Output of a DFT surrogate (not calculations):

Q: What does ML-HSE06 hybrid DFT give for monoclinic NbBiO4 (P2/c)?
A: The predicted band gap is 3.53 eV.

Task: estimate the ML-r2SCAN+rVV10 result for non-crystalline Mn0.68Al0.06H0.26 (density 1.968 g/cm³) (remark: a learned potential made the glass).
Answer: formation energy per atom (E_form) 0.12 eV atom⁻¹

Q: What does ML-r2SCAN+rVV10 give for bilayer ZnBi2O4 (remark: this method failed a lab check)?
A: The work of separation W_sep is 0.448 J m⁻².

Task: estimate the ML-r2SCAN+rVV10 result for SrRhBi2 (Cmcm).
Answer: bulk modulus B 62 GPa

Task: estimate the ML-r2SCAN meta-GGA result for monoclinic Sn5Ni12Co8Zn15 (P21).
Answer: bulk modulus B 144 GPa

Q: What does ML-r2SCAN+rVV10 give for tetragonal SrMoO4(001) covered by cubic Ag(110) (remark: this method failed a lab check)?
A: The W_sep is 0.57 J m⁻².

Task: estimate the ML-r2SCAN+D3 result for amorphous C18Sb2Te51As29 (remark: a learned potential made the glass).
Answer: formation energy per atom (ΔEf) -0.01 eV atom⁻¹

Q: What does ML-r2SCAN+rVV10 give for orthorhombic LiBaAs (Pnma) (at 300 K)?
A: The kL (no isotope scattering) is 2.22 W/(m·K).

Task: estimate the ML-r2SCAN+rVV10 result for amorphous Ti62Te26Co12 oxide (remark: a learned potential made the glass).
Answer: formation energy per atom (E_form) -2.56 eV atom⁻¹

Task: estimate the ML-r2SCAN+rVV10 result for non-crystalline Ta0.42Ti0.33Hf0.25O2.21 (remark: a learned potential made the glass).
Answer: material density 7.03 g/cm3

Q: What does ML-r2SCAN meta-GGA give for non-crystalline B0.48In0.31Ga0.21O1.5 (remark: a learned potential made the glass)?
A: The static dielectric constant ε0 is 9.2.

Task: estimate the ML model of the study of a defect (r2SCAN, against HSE06's band edges) result for chromium substituting for silicon in monoclinic ZnCu2SiTe2Se2 (C2) (remark: further charges may be stable).
Answer: defect formation energy at mid-gap under the most favorable growth conditions 1.08 eV